ML estimates for real and hypothetical materials (not calculations).

Formula; Space group; Functional; Result
SnNI; Immm; ML-r²SCAN+rVV10 shifted to the HSE06 gap; efficiency of an ideal solar cell 0.5 μm thick by direct absorption 16.7 %
Cu₂SnO₄; P2/c; ML-r2SCAN meta-GGA; lead of parallel spins over the best other order -26 meV per magnetic atom
PdMg; Pm-3m; ML-DFT (PBEsol); magnetic moment 0.000 μB/atom
SrSnGe; P6₃/mmc; ML-r2SCAN meta-GGA; colour CIELAB (L*) 75.9